Surrogate-model predictions

monoclinic HfO2 (P21/c), Be on Hf's site next to N on O's site | estimated hybrid DFT (HSE06) (remark: shallow levels aren't counted) | transition level ε(2+/3+) measured from the VBM: 1.48 eV
α-aluminium oxide, manganese–yttrium complex (Mn_i–Y_Al) | surrogate hybrid DFT (HSE06) (remark: shallow levels aren't counted) | transition level ε(0/+) measured from the VBM: 5.34 eV